Within ML-r²SCAN, V6MnIn2 (space group P-62m) is found to have a plasma frequency ω_p of 1.72 eV.

Within ML-r²SCAN, ScAl2Pt3 (space group P4/mmm) is found to have a modulus of elasticity in shear of 61 GPa.

Within ML-r²SCAN, a Mn2Ni3Sn(11-20) slab (space group P-3m1) is found to have a work function Φ of 4.47 eV.

MnCoSb6 (space group C2/m) was studied in ML-r2SCAN+rVV10, where its predicted bandgap equals 0.00 eV.

Within ML-r²SCAN, ZnO(10-10) with a Cr3Si overlayer is found to have a γ_int of 1.89 J/m^2.

a BaScSi(112) slab (space group P4/nmm) was studied in ML-r²SCAN, where its work function Φ equals 2.52 eV.

an YHo2Au(110) slab (space group Pnma) was studied in ML-r²SCAN, where its work function Φ equals 3.38 eV.

Within ML-r²SCAN, Cs2MnTcSnF10 (space group R-3) is found to have an effective mass (holes) of 27.1 m0.

Within ML-HSE06+D3, CuGaSi2P4 (space group I-42m) is found to have a static dielectric constant of 11.3.

SiAlBON glass (20 at.% Si, 13.2 at.% Al, 6.8 at.% B, 39.6 at.% O and 20.4 at.% N) was studied in ML-r²SCAN (remark: a learned potential made the glass), where its zero-frequency dielectric constant equals 6.49.

a BaGeI6(11-23) slab (space group R-3) (from the bulk band edges) was studied in ML-HSE, where its IP equals 6.49 eV.

Within ML-r²SCAN, Sc3Mo8N16 (space group P63/mmc) is found to have a room-temperature resistivity of 139 uOhm cm.